Estimates for ideal, clean interfaces

NbAs(103) grown on ZrAl3(001)
functional: estimated r²SCAN+rVV10
W_sep: 2.24 J/m^2

Nb(100) grown on Nb3Te(100)
functional: estimated r²SCAN+rVV10
W_sep: 4.29 J/m^2